formula & symmetry & functional & cell volume per atom [Å³ per atom] \\
\hline
La$_2$Fe$_{15}$Zr$_2$ & R3m & ML-DFT-r2SCAN & 15 \\